Estimates, from a fitted model

ML-estimated E_g^dir [electron-volts]:
Ba2Lu2Te5 1.38